crystalline Al₃Tc on an amorphous ZrO₂ substrate by ML-DFT-r2SCAN (remark: a learned potential made the glass) => unrelaxed interfacial separation energy per unit area 2.23 J m-2
Fe₄Rh₇W [P2/c, #13] by ML-DFT-r2SCAN => plasma energy ħω_p 3.01 eV
V₂SiSb [Cmcm, #63] by ML-DFT-r2SCAN => plasma energy ħω_p 1.99 eV
Hf-doped Cu at 850 K by ML-DFT-r2SCAN => ΔG_seg (bulk → GB) -0.82 eV
SrTi4Mn3P3O7F12 [Imma] by ML-r²SCAN+U => shear modulus 42.8 GPa
Sr₂YCoO₆ [I4/mmm, #139] by ML-r²SCAN+U => K0 140 GPa
ScTaO₄ [P2/c, #13], substitutional magnesium on the scandium site by an ML model of the study of a defect (r²SCAN, against HSE06's band edges) (remark: further charges may be stable) => energy of formation of the defect with the Fermi energy at the gap centre, in the growth limit that favours it -0.23 eV
In₀.₈₁₂₅Al₀.₀₆₂₅Ga₀.₁₂₅Sb/InₓAl₁₋ₓSb (x = 0.875) interface, pseudomorphic on In₀.₈₇₅Ga₀.₁₂₅Sb(001) by ML-HSE06+SOC (remark: this method failed a lab check) => conduction band offset Ec(In₀.₈₇₅Al₀.₁₂₅Sb) − Ec(In₀.₈₁₂₅Al₀.₀₆₂₅Ga₀.₁₂₅Sb) 0.12 eV
glassy Si-Al-O-N (cation ratio Si:Al = 66:34, N/(N+O) = 0.5) by ML-r²SCAN+rVV10 (remark: a learned potential made the glass) => Young's modulus 176 GPa
Sr₂Ge₃O₈ [Immm, #71], palladium interstitial by an ML model of the study of a defect (r²SCAN, against HSE06's band edges) (remark: further charges may be stable) => energy of formation of the defect with the Fermi energy at the gap centre, in the growth limit that favours it 2.77 eV
KErS₂ (101̄4)/In₄Sn₃O₁₂ (001) heterostructure by ML-r²SCAN+rVV10 with HSE06 band edges (remark: 4f levels left out) => valence band offset Ev(KErS₂) − Ev(In₄Sn₃O₁₂) 2.08 eV
ScNb2Rh9 [P4/mmm], (111) surface by ML-DFT-r2SCAN => surface energy γ 2.52 J m-2
TiAl in contact with diamond (001) by ML-DFT-r2SCAN => areal energy density of the interface 2.78 J m-2
glassy YWOx (Y:W = 53:47) by ML-r²SCAN+rVV10 (remark: a learned potential made the glass) => volumetric mass density 5.94 g/cc
Pt3Si on amorphous SiO2 by ML-DFT-r2SCAN (remark: a learned potential made the glass) => unrelaxed interfacial separation energy per unit area 0.35 J m-2
glassy Co–Te (21 at.% Co and 79 at.% Te) by ML-r²SCAN+rVV10 (remark: a learned potential made the glass) => volumetric mass density 5.89 g/cc
Ba₂CaNi₃F₁₂ [R3̄m, #166] by ML-r²SCAN+U => estimated band gap Eg 5.12 eV
K6Li2Ta3CuSe12 [Fddd] by ML-r²SCAN+rVV10 => estimated band gap Eg 2.07 eV
glassy SiMgOx (Si:Mg = 68:32) by ML-r²SCAN+rVV10 (remark: a learned potential made the glass) => formation energy -2.97 eV atom⁻¹
Ta₄AlC₃ (0001) covered by KBr (100) by ML-r²SCAN+rVV10 (remark: this method failed a lab check) => work of separation 0.71 J m-2
Mg₂CdSe₃ [C2/m, #12], temperature: 300 by ML-DFT-r2SCAN => average lattice thermal conductivity κL at room temperature without isotope scattering (Boltzmann transport equation, r2SCAN) 2.02 W/m-K
amorphous Sn75Al21Mo4 oxide by ML-r²SCAN+rVV10 (remark: a learned potential made the glass) => volumetric mass density 6.05 g/cc
RbZnAs [P6̄m2, #187], (101̄3) slab by ML-r²SCAN+rVV10 => ionisation energy 3.18 eV
HfIn₄Ge₃Pd₁₆ [R3̄m, #166], (202̄5) slab by ML-DFT-r2SCAN => WF 4.54 eV